These calculated values have been blurred a little, so none is exact

{"formula": "4H-SiC", "sg": "P63mc", "case": "O on the C site next to a vacant Si site", "xc": "approximate HSE06", "thermodynamic charge transition level (+1/0) from the valence band [eV]": 0.93}
{"formula": "HfO2", "sg": "Pca21", "case": "Ti in place of one Hf atom", "xc": "approximate HSE06", "E(0/-1) − E_VBM [eV]": 4.03}
{"formula": "α-Al2O3", "case": "Ga_Al-Zn_Al complex", "xc": "approximate HSE06", "remark": "some electrons of Ga_Al–Zn_Al(-3) may be the host's own", "energy of the -1/-3 transition above the valence band top [eV]": 7.72}